Surrogate-model predictions

* Fd-3m Ti2C(110) on Fddd Sc2Te3(001): estimated r2SCAN+rVV10 (remark: this method failed a lab check: work of separation) ideal work of separation 2.29 J/m2
* hexagonal PtSb(10-10)/cubic ScAs(100): estimated r2SCAN+rVV10 ideal work of separation 0.68 J/m2
* rhombohedral SrCeN₂(10-14)/tetragonal Cu₂ZnGeS₄(001): estimated r2SCAN+rVV10 ideal work of separation 1.43 J/m2
* rhombohedral Cs₂O(0001)/hexagonal AlN(0001)A: estimated r2SCAN+rVV10 ideal work of separation 0.64 J/m2
* Fm-3m ScSb(100) on R-3m Ge4As2Te7(0001): estimated r2SCAN+rVV10 (remark: this method failed a lab check: work of separation) ideal work of separation 0.39 J/m2
* body-centered tetragonal In(001)/cubic DyH₂(111): estimated r2SCAN+rVV10 ideal work of separation 1.34 J/m2
* monoclinic Cu₂SnS₃(010)/orthorhombic LaCrO₃(001): estimated r2SCAN+rVV10 ideal work of separation 1.44 J/m2
* fcc Au(111)/cubic K₂PtCl₆(111): estimated r2SCAN+rVV10 (remark: this method failed a lab check: work of separation) ideal work of separation 0.5 J/m2
* cubic Ir(100)/antifluorite Be₂C(111): estimated r2SCAN+rVV10 (remark: this method failed a lab check: work of separation) ideal work of separation 3.17 J/m2
* I4/mcm Ta2B(001) on P63/mmc Mo2GaC(0001): estimated r2SCAN+rVV10 ideal work of separation 5.79 J/m2
* cubic CdSe(100)/cubic GeTe(100): estimated r2SCAN+rVV10 ideal work of separation 0.63 J/m2
* P4/mmm TiAl(110) on P63/mmc Mg(0001): estimated r2SCAN+rVV10 ideal work of separation 2.01 J/m2
* Fm-3m Pb(110) on C2/m Ta2Te3(20-1): estimated r2SCAN+rVV10 ideal work of separation 0.57 J/m2
* cubic Sc₃InN(100)/hexagonal La(0001): estimated r2SCAN+rVV10 ideal work of separation 2.05 J/m2
* rock-salt PaN(100)/hexagonal NiAs(10-11): estimated r2SCAN+rVV10 ideal work of separation 2.92 J/m2
* L12 VRh₃(110)/cubic YB₁₂(110): estimated r2SCAN+rVV10 ideal work of separation 4.99 J/m2